Machine-learning estimates, not calculations

| Formula | Method | Remark | Result |
|---|---|---|---|
| Bi(0001) deposited on corundum-structured Al2O3(11−20) | ML-estimated r²SCAN+rVV10 | this method failed a lab check: a work of adhesion's change between two substrates | work of interfacial separation per unit area 0.37 J/m^2 |
| AgMg(110) deposited on Ti-terminated Ti5Si3(10−11) | ML-estimated r²SCAN+rVV10 | this method has passed no lab check, and failed one on pairs that react | work of interfacial separation per unit area 2.32 J/m^2 |
| Bi2MgO6(110) (P42/mnm) on a K2PtCl6(110) (Fm-3m) substrate | ML-estimated r²SCAN+rVV10 | - | interface separation energy 0.42 J/m^2 |
| CaWO4(101) (I41/a) on a Se(10-10) (P3121) substrate | ML-estimated r²SCAN+rVV10 | - | interface separation energy 0.36 J/m^2 |